Estimated by a model fitted to DFT

Q: What does surrogate HSE06 give for Si-vacancy-assisted migration of Si-site S in carborundum (space group P63mc, no. 186) (4H, q = +2)?
A: The migration barrier is 6.45 eV.